- CaZn2 (P6/mmm): ML-r²SCAN shear modulus of elasticity 23.5 GPa